Machine-learning estimates, not calculations

crystal & system & functional & complex binding energy with E_F at mid-gap [eV] \\
\hline
polar orthorhombic HfO2 & C at a site normally held by Hf directly beside the F interstitial & estimated HSE06 & 1.08 \\